ML-r²SCAN with HSE06 band edges predicts that N incorporated on the O sublattice in BaGeTeO6 in P-6c2 (remark: further charges may be stable) has a trap level Et − Ev (+1/0) of 1.34 eV.
ML-r2SCAN meta-GGA predicts that Li3AlHg3As5 in C2/c has an estimated band gap of 0.00 eV.
ML-r²SCAN+rVV10 gives amorphous In43Co24Ga22Sn11 oxide (remark: a learned potential made the glass) an E-modulus of 111 GPa.
ML-r2SCAN meta-GGA predicts that Cu at infinite dilution in In (indium metal) in P63/mmc has a ΔH_sol (elemental solute reference) of 0.75 eV.
ML-r²SCAN+rVV10 with HSE06 band edges predicts that BaZnO2 (01-12) (P3121) grown on Sr2NI (0001) (R-3m) has a hole barrier from the film into the substrate of -0.66 eV.
ML-r²SCAN on a learned potential's paths predicts that Ca migration by the interstitial mechanism in Ca2Pt2Al in C2/c (path: the easiest) has a migration barrier Em of 0.26 eV.
ML-r²SCAN with HSE06 band edges predicts that Mg2Cu on AlGaN2(000-1) (remark: this method failed a lab check) has a Schottky barrier Φn of 1.74 eV.
ML-r2SCAN meta-GGA gives Sb at infinite dilution in Mn (elemental manganese) in P4132 a ΔH_sol (elemental solute reference) of -0.15 eV.